- cubic Ru2MoAl (Fm-3m, cubic): ML-r2SCAN magnitude of the spin polarisation of the Fermi-level density of states 19.1 %
- tetragonal SrZr2Pt3Au (P4_2/mnm, tetragonal): ML-r2SCAN reflectance at a wavelength of 633 nm 45.0 %
- KPbZn2(BO3)2F (P1): ML-r2SCAN effective mass of the electron polaron 2.88 mₑ
- F-43m BeS(110) on Fm-3m SrF2(110): ML-r2SCAN+rVV10 with HSE06 band edges CBO (BeS relative to SrF2) -0.84 eV